Task: estimate the ML-r²SCAN+rVV10 result for hexagonal Pr5P3 (P63/mcm).
Answer: reflectance (550 nm) 34.5 %

Q: What does ML-r²SCAN give for orthorhombic V2Tm4Ba (Cmmm)?
A: The reflectance (550 nm) is 51.1 %.

Task: estimate the ML-r²SCAN result for CaTl2InCu4Pd15 (P-6m2).
Answer: reflectance (550 nm) 58.7 %

Q: What does ML-r²SCAN give for orthorhombic Zr7Hf3 (Immm)?
A: The reflectance (550 nm) is 56.2 %.

Task: estimate the ML-r²SCAN result for SrLaIn4 (F-43m).
Answer: reflectance (550 nm) 59.1 %

Q: What does ML-r²SCAN give for hexagonal AuRh5NbTa (P63/mmc)?
A: The reflectance (550 nm) is 60.5 %.

Task: estimate the ML-r²SCAN result for tetragonal ZrHfRu2 (P4/mmm).
Answer: reflectance (550 nm) 49.1 %

Task: estimate the ML-r²SCAN result for tetragonal Al2Mg9Nb (P4/mmm).
Answer: reflectance (550 nm) 69.7 %

Q: What does ML-r²SCAN give for tetragonal PtPd4MnP (P4/mmm)?
A: The reflectance (550 nm) is 59.1 %.

Q: What does ML-r²SCAN+rVV10 give for rhombohedral ZnLa2Au2 (R-3m)?
A: The reflectance (550 nm) is 62.6 %.

Task: estimate the ML-r²SCAN result for orthorhombic Pt2Ga2In10CaSr (Pmn21).
Answer: reflectance (550 nm) 69.8 %

Task: estimate the ML-r²SCAN result for orthorhombic AlCu3Sr4 (Pmm2).
Answer: reflectance (550 nm) 59.0 %

Q: What does ML-r²SCAN give for SrRuMgP2 (I-4m2)?
A: The reflectance (550 nm) is 38.3 %.

Task: estimate the ML-r²SCAN result for hexagonal V6Ta3Te8Se4 (P63/m).
Answer: reflectance (550 nm) 39.4 %

Task: estimate the ML-r²SCAN result for Mg2AuSn2 (P-1).
Answer: reflectance (550 nm) 64.1 %

Task: estimate the ML-r²SCAN result for rhombohedral Au2SiGa (R-3m).
Answer: reflectance (550 nm) 77.0 %

Q: What does ML-r²SCAN give for Ba15CoSn2Rh6 (I4/mcm)?
A: The reflectance (550 nm) is 45.8 %.

Task: estimate the ML-r²SCAN result for cubic Pt4Al2La7Ca3 (Fd-3m).
Answer: reflectance (550 nm) 55.4 %

Q: What does ML-r²SCAN give for tetragonal YZr2Mg (P4mm)?
A: The reflectance (550 nm) is 58.7 %.

Task: estimate the ML-r²SCAN result for monoclinic VIn2 (C2/m).
Answer: reflectance (550 nm) 61.6 %

Q: What does ML-r²SCAN give for BaAu6Ge2 (I-43d)?
A: The reflectance (550 nm) is 58.3 %.

Task: estimate the ML-r²SCAN result for tetragonal CuMoSi4 (I4/mcm).
Answer: reflectance (550 nm) 49.6 %

Task: estimate the ML-r²SCAN result for orthorhombic Cu2Co4TiSi2C4 (Pmmn).
Answer: reflectance (550 nm) 48.3 %

Task: estimate the ML-r²SCAN result for rhombohedral Au12Ni9Cu2Al5 (R-3).
Answer: reflectance (550 nm) 57.4 %

Task: estimate the ML-r²SCAN result for Yb3Ir2P2 (Cmcm).
Answer: reflectance (550 nm) 44.3 %

Q: What does ML-r²SCAN give for tetragonal Ga3Rh4PdAu2 (P-4m2)?
A: The reflectance (550 nm) is 56.6 %.

Q: What does ML-r²SCAN give for orthorhombic CuNb5 (Cmmm)?
A: The reflectance (550 nm) is 63.1 %.

Task: estimate the ML-r²SCAN result for monoclinic Ga15Mn5Y6Sr4 (Pm).
Answer: reflectance (550 nm) 52.1 %

Task: estimate the ML-r²SCAN result for Pd15PtBi4 (P4/mmm).
Answer: reflectance (550 nm) 65.8 %

Task: estimate the ML-r²SCAN result for rhombohedral Au12BaB6 (R-3m).
Answer: reflectance (550 nm) 54.2 %

Q: What does ML-r²SCAN give for trigonal W3Ce6C2N4 (P312)?
A: The reflectance (550 nm) is 45.9 %.

Task: estimate the ML-r²SCAN result for rhombohedral Pt4Sc3 (R-3).
Answer: reflectance (550 nm) 52.7 %